Estimates from a network trained on simulations for materials that may not exist (not first-principles results).

* KTl₂TaF₆ [Fm3̄m]: ML-r2SCAN+U magnetization M 0.171 Bohr magnetons per atom
* Y₂Ta₃Ge₄ [Pnma]: ML-r²SCAN Young's modulus 232 GPa
* amorphous In37Hf34Al27La2 oxide: ML-r2SCAN+rVV10 (remark: a learned potential made the glass) mean number of nearest neighbours around a cation 5.59
* KYAs₂O₇ [P2₁/c]: ML-r2SCAN shifted to the HSE06 gap ideal solar cell efficiency η (thickness L = 0.5 μm, direct absorption) 0.0 %
* LaSbO₃ [P4₂/ncm]: ML-r²SCAN electron polaron binding energy Ep 136 meV
* Rb₃Na₄CaAg₇Cl₁₆ [P1̄]: ML-r2SCAN+rVV10 energy offset between the first and second valence bands 0.014 eV
* ScBe₆Ni₃Mo₂ [R3̄m]: ML-r²SCAN 400–700 nm absorption cross section per volume of a sphere in water in the small-particle limit 14.0 μm²/μm³
* Mg₃Au₂In [Pmc2₁]: ML-r²SCAN K 68 GPa
* Ba8La8I7BrO16 [P-4]: ML-r²SCAN K 47 GPa
* Ti₄Mn₂Ru₃Rh [P4/mmm]: ML-r²SCAN density of states at the Fermi level with spin-orbit coupling 0.355 per eV per atom
* YAu₄Ga₂Al [R3̄m]: ML-r²SCAN K 101 GPa
* Ti5Ga2Sb [I4/mcm]: ML-r²SCAN atomization energy per atom 4.49 eV per atom